ML-r²SCAN predicts that the (103) surface of ZrZn2Ge (P4/mmm) has a surface energy of 1.31 J/m2.
an ML model of an optimally tuned hybrid with spin-orbit coupling gives MgTaO₃ (R32) a predicted band gap of 1.79 eV.
ML-r²SCAN predicts that TmCuS₂ (P2₁/c) has a mean electron mass of 0.47 m_e.
ML-r²SCAN gives TbTiTaN4 (P4/nmm) an energy of formation of -1.59 eV/atom.